# Machine-learning estimates

With ML-DFT-r2SCAN, we obtain for RbLiTe (rubidium lithium telluride) (P1, triclinic) an electronic permittivity by r2SCAN of 4.02.
Calculations on CaGeSe2 (Cm, monoclinic) with ML-r²SCAN+rVV10 (remark: without LO-TO splitting) yield a highest zone-center phonon of 226 cm⁻¹.
Calculations on a hafnium substitutional on lutetium in Lu(SeO3)Br (P21/m, monoclinic) with ML-DFT-HSE06 (remark: further charges may be stable) yield a transition level above valence band (+1/0) of 3.34 eV.
Calculations on ScSe on diamond(001) with ML-DFT-r2SCAN yield an interface energy of 3.42 J/m².
With ML-r²SCAN+rVV10, we obtain for a-Si0.77Nb0.23OxNy (N/(N+O) = 0.53) (remark: a learned potential made the glass) a formation energy of -1.86 eV/atom.
With ML-DFT-r2SCAN, we obtain for Ca3Fe3Co2CuP6 (P3, trigonal) a bulk modulus of 86 GPa.
With ML-r²SCAN+rVV10 with HSE06 band edges, we obtain for a Pm-3m YZn(100)/Pnma BeAl2O4(100) stack (remark: this method failed a lab check) an electron barrier of 3.58 eV.
Calculations on RbKCuCl4 (P21/m) with ML-r²SCAN+U+rVV10 yield a hole mass of 2.58 m_e.
With ML-DFT-r2SCAN, we obtain for a (0001) slab of 2D layered perovskite cesium antimony iodide an ionization energy of 5.66 eV.
Calculations on the a-ZrO2/BiTi interface with ML-DFT-r2SCAN (remark: a learned potential made the glass) yield a unrelaxed work of separation of 1.41 J/m².
Calculations on Be3S2O (P21, monoclinic) with ML-r²SCAN+rVV10 yield a mean lattice thermal conductivity with one isotope of each element at 300 K by the Boltzmann equation in r2SCAN of 48 W/(m K).
Calculations on a (310) slab of AlB12C2 (Cm, monoclinic) (from the bulk band edges) with ML-DFT-r2SCAN yield an ionization energy of 5.25 eV.
With ML-DFT-r2SCAN, we obtain for intermetallic Zr2Ta3Fe2W3 (P4mm, tetragonal) a plasma frequency of 4.12 eV.
Calculations on an a-Hf0.8Sr0.2O1.31N0.33/Si stack with ML-r²SCAN with hybrid band edges (remark: a learned potential made the glass; this method failed a lab check) yield an electron barrier of 1.37 eV.
With ML-HSE06 + spin-orbit coupling, we obtain for In0.8125Al0.1875As0.5625P0.4375/In0.5625Ga0.4375P0.375Sb0.625 on InP(110) (remark: this method failed a lab check) an electron barrier from the first layer into the second of 0.20 eV.
Calculations on Ba4AsS3 (I4/mmm, tetragonal) with ML-r²SCAN+rVV10 yield a formation energy of -2.08 eV per atom.
Calculations on the a-HfSiO4/crystalline W3MoN4 interface, with 7 interfacial O atoms per nm² with ML-DFT-r2SCAN (remark: a learned potential made the glass) yield a unrelaxed work of separation of 2.29 J/m².
With ML-DFT-r2SCAN, we obtain for a (310) slab of Sc3Be6Fe4Co9Pt (Im-3m, cubic) a surface energy of 2.32 J/m².
With ML-DFT-r2SCAN, we obtain for a (100) slab of SnO2 (tin dioxide) (Pna21, orthorhombic) (from the bulk band edges) an ionization energy of 8.31 eV.
With ML-r²SCAN with HSE06 band edges, we obtain for the nitrogen self-interstitial in Li3AlN2 (lithium aluminum nitride) (Ibam, orthorhombic) (in the growth environment that most promotes this defect) (remark: further charges may be stable) a formation energy with Fermi level in mid gap of 3.48 eV.
Calculations on a (112) slab of intermetallic Hf2Mg3Rh3 (Pmmm, orthorhombic) with ML-DFT-r2SCAN yield a surface energy of 1.57 J/m².
Calculations on a (100) slab of intermetallic CrRu6Cu (P4/mmm, tetragonal) with ML-DFT-r2SCAN yield a surface energy of 2.53 J/m².
With ML-DFT-r2SCAN, we obtain for the TaNi2Ga/CdSe(000-1) interface an interface energy of 0.59 J/m².
With ML-r²SCAN+rVV10 with HSE06 band edges, we obtain for the Mg(10-10)/PtTe2 monolayer contact (remark: this method failed a lab check) an electron barrier of 0.81 eV.
Calculations on CaAs2 (calcium arsenide) (P21/m, monoclinic) with ML-r²SCAN+rVV10 yield a plasma frequency of 0.98 eV.
Calculations on a (013) slab of intermetallic Pd2Fe (Pnma, orthorhombic) with ML-DFT-r2SCAN yield a work function of 4.76 eV.
With ML-DD-RSH-CAM, we obtain for a zirconium substitutional on barium in BaAuSF (Cmme, orthorhombic) (remark: further charges may be stable) a transition level above valence band (0/-1) of 2.72 eV.
Calculations on Gd7Cs16MnO32 (gadolinium cesium manganese oxide) (P1, triclinic) with ML-r²SCAN+U yield a predicted band gap of 0.91 eV.
With ML-r²SCAN+rVV10, we obtain for a-Al0.84Bi0.16O1.5 (remark: a learned potential made the glass) a formation energy of -2.93 eV/atom.
Calculations on intermetallic SrFe5Ga7 (Imm2, orthorhombic) with ML-DFT-r2SCAN yield a predicted band gap of 0.00 eV.
Calculations on amorphous W51In6Se43 with ML-r²SCAN+rVV10 (remark: a learned potential made the glass) yield a Young's modulus of 70 GPa.
With ML-r²SCAN with hybrid band edges, we obtain for amorphous Ta0.6La0.4O1.8N0.2 on GaP (remark: a learned potential made the glass; this method failed a lab check) an electron barrier of 0.94 eV.